Approximate values: calculated results with some random noise added.

The bulk-to-site segregation energy that approximate HSE06 (VASP, unrelaxed, k points: 2) assigns to phosphorus replacing silicon at site 2, surrounded by 1 Ti, 2 Ge and 2 Si, in an amorphous Ti0.50(Si,Ge)0.50 film contacting Si0.5Ge0.5 (sample 15) is about -0.55 eV.
We report the approximate DFT-r2SCAN energy of segregation to the interface from within Al0.5Ga0.5As for substitutional Te on the As site at the Al0.5Ga0.5As/GaAs(001) interface (1.56 x 10^14 cm^-2) as about -0.06 eV.
For Tl in place of Ge or Si at the interface of Ge on Si0.25Ge0.75(001) (1.59×10¹⁴ per cm²) (remark: the alloy is an ordered stand-in), we find the approximate DFT-r2SCAN ΔE (substituting for Si in bulk Si0.25Ge0.75, relative to the main interface site) to be 0.10 eV.
Question: For As substituting for Si in plane 3 (site 4, 4 Si neighbors) at the a-Ti0.50Si0.50/Si interface, sample 26, what is the bulk-to-site segregation energy in approximate r2SCAN (Ansatz, unrelaxed, k points: 4)? Answer: -0.32 eV.
If approximate DFT-r2SCAN is used for Ta migration by the vacancy mechanism in Ti (P63/mmc, hcp, on Ti's site, paired with a vacancy of Ti), the resulting binding energy between a solute atom and a vacancy (positive if favourable) is 0.08 eV.
The short answer is that the approximate DFT-r2SCAN band offset VBM(Si0.75Ge0.25) − VBM(Si) for the interface between the Si0.75Ge0.25 film and the Si(001) substrate (remark: the alloy is an ordered stand-in) is 0.10 eV.
Q: What is the approximate DFT-HSE06 association energy for neutral pair from neutral constituents (positive if bound) for a P–Si defect pair (PSi–SiHf) in hafnon (HfSiO4)? A: about 2.6 eV.
Going by approximate DFT-HSE06, the transition level ε(3+/2+) measured from the VBM for an As–S defect pair (AsSi–SC) in 4H-SiC should be about 1.22 eV.
As for vacancy-assisted diffusion of substitutional Ca on Mg sites in rocksalt MgO (q = -2), the 3D migration barrier with approximate DFT-r2SCAN comes out at about 1.92 eV.
Entry for Cl on O's site next to Cl on O's site in Cu2O (Pn-3m) (remark: the host may rearrange around Cl_O(-1)): approximate DFT-r2SCAN association energy for (Cl_{O}–Cl_{O}) (q = 0) formed from Cl_{O} (q = -1) + Cl_{O} (q = +1) (positive if bound) = 1.63 eV.
The value we adopt for the approximate r2SCAN+rVV10 with HSE06 band edges band offset VBM(PtO2) − VBM(Bi2Te2S) of Bi2Te2S on PtO2 (remark: this method failed a lab check: barrier for holes) is about -2.42 eV.
Approximate DFT-r2SCAN puts the segregation free energy at grain boundaries (ΔF_seg) for the Li impurity in HCP Co at T = 550 K at about -0.13 eV.
The entry for interstitial Mn (Mn_{i}) diffusion in orthorhombic Si2N2O (q = 0, unpaired electrons: 3) (remark: In HSE06 the form with 5 unpaired electrons is 0.12 eV lower, and its own barrier is 0.47 eV) records the approximate DFT-HSE06 migration barrier along [0 0 1] as about 0.64 eV.
Evaluating the band offset VBM(Ge) − VBM(Hg0.5Zn0.5S0.875Se0.125) for the interface of Ge with Hg0.5Zn0.5S0.875Se0.125 on GaAs(110) with approximate HSE06 with spin–orbit coupling gives 1.44 eV.
We report the approximate r2SCAN (VASP, relaxed) bulk-to-site segregation energy for B substituting for Si in plane 5 (site 1, 4 Si neighbors) at the a-Ti0.50Si0.50/Si interface, sample 5 as about -0.45 eV.
